CoMnSe3 [P6322]
functional: ML-r²SCAN
intrinsic resistivity at 300 K: 95 uOhm cm

amorphous Ni37Cu31Co17Ta15
functional: ML-r²SCAN
remark: a learned potential made the glass
dens.: 10.9 g/cc